Machine-learning estimates, not calculations

| Formula | Functional | Remark | Work of separation [J m⁻²] |
|---|---|---|---|
| film of cubic NiAl(111) on orthorhombic InS(101) | ML-r²SCAN+rVV10 | this method failed a lab check: work of separation | 1.63 |
| film of cubic Fe(111) on bcc Na(110) | ML-r²SCAN+rVV10 | - | 1.22 |
| film of cubic BaMoO<sub>3</sub>(111) on rhombohedral ZnSnF<sub>6</sub>(01-12) | ML-r²SCAN+rVV10 | this method failed a lab check: work of separation | 3.26 |
| film of pyrite-type CuS<sub>2</sub>(100) on cubic CaS(100) | ML-r²SCAN+rVV10 | this method failed a lab check: work of separation | 0.6 |
| Fm-3m Ca(110) on Pnma Ir3Si4(100) | ML-r²SCAN+rVV10 | - | 2.26 |
| film of hexagonal Cd(0001) on hexagonal Na<sub>3</sub>Sb(0001) | ML-r²SCAN+rVV10 | this method failed a lab check: work of separation | 0.55 |
| film of hexagonal Ru(0001) on L12 NbIr<sub>3</sub>(111) | ML-r²SCAN+rVV10 | - | 6.18 |
| film of C49 ZrSi<sub>2</sub>(021) on cubic TmAu(100) | ML-r²SCAN+rVV10 | - | 2.97 |
| film of cubic AgBr(100) on orthorhombic LaInO<sub>3</sub>(001) | ML-r²SCAN+rVV10 | - | 0.77 |
| film of fcc Pt(111) on body-centered tetragonal In(001) | ML-r²SCAN+rVV10 | - | 3.06 |
| film of tetragonal Zr<sub>2</sub>Ni(110) on cubic BaO(100) | ML-r²SCAN+rVV10 | this method failed a lab check: work of separation | 1.82 |
| Pm-3m TiTc(100) on Fm-3m ThO2(110) | ML-r²SCAN+rVV10 | this method failed a lab check: work of separation | 1.67 |
| film of TiSi<sub>2</sub>(010) (Cmcm) on cubic ZrRh<sub>3</sub>(100) | ML-r²SCAN+rVV10 | - | 5.36 |
| P-3m1 Ta2C(0001) on I41/amd YSi2(103) | ML-r²SCAN+rVV10 | - | 3.81 |
| Na(110) on scheelite-structured HfGeO<sub>4</sub>(001) | ML-r²SCAN+rVV10 | this method failed a lab check: a work of adhesion's change between two substrates | 1.62 |
| Pb(111) on V-terminated aluminium diboride-structured VB<sub>2</sub>(0001) | ML-r²SCAN+rVV10 | this method has passed no lab check, and failed one on pairs that react | 2.81 |
| film of pyrite-type PdAs<sub>2</sub>(100) on tetragonal Cu<sub>2</sub>CdSiTe<sub>4</sub>(001) | ML-r²SCAN+rVV10 | this method failed a lab check: work of separation | 0.74 |
| film of tetragonal ZrH<sub>2</sub>(101) on tetragonal Cu<sub>2</sub>HgGeS<sub>4</sub>(110) | ML-r²SCAN+rVV10 | this method failed a lab check: work of separation | 1.37 |
| film of cubic CdTe(110) on half-Heusler YNiSb(100) | ML-r²SCAN+rVV10 | - | 1.11 |
| C2/c Pd5B2(201) on Cmcm CsCuO(010) | ML-r²SCAN+rVV10 | this method failed a lab check: work of separation | 0.83 |
| film of hexagonal Tm(10-10) on cubic LaNi<sub>2</sub>(111) | ML-r²SCAN+rVV10 | - | 2.48 |
| film of hexagonal LaZn<sub>5</sub>(10-10) on tetragonal YSi<sub>2</sub>(001) | ML-r²SCAN+rVV10 | - | 2.61 |
| film of cubic KZnF<sub>3</sub>(110) on orthorhombic ThS<sub>2</sub>(011) | ML-r²SCAN+rVV10 | - | 1.47 |
| film of orthorhombic IrSi(011) on hexagonal Nb<sub>3</sub>Te<sub>4</sub>(10-10) | ML-r²SCAN+rVV10 | - | 1.76 |
| Pm-3m YMg(100) on I-43d Y2C3(100) | ML-r²SCAN+rVV10 | - | 2.48 |
| film of orthorhombic YSi(001) on hexagonal LiPd(0001) | ML-r²SCAN+rVV10 | - | 2.85 |
| Cmcm LaRh(010) on I-42d CuBS2(110) | ML-r²SCAN+rVV10 | this method failed a lab check: work of separation | 1.12 |
| Ibam Ti6Ge5(011) on P63/mmc Dy(0001) | ML-r²SCAN+rVV10 | - | 2.71 |
| film of hexagonal MgB<sub>2</sub>(0001) on hexagonal Hf<sub>5</sub>Al<sub>3</sub>N(0001) | ML-r²SCAN+rVV10 | - | 5.83 |
| film of fcc Pd(111) on monoclinic Ta<sub>6</sub>S(100) | ML-r²SCAN+rVV10 | - | 4.55 |
| film of fcc Ac(111) on orthorhombic CrB(111) | ML-r²SCAN+rVV10 | - | 2.96 |
| film of rock-salt MgO(100) on half-Heusler NdPdBi(100) | ML-r²SCAN+rVV10 | - | 0.64 |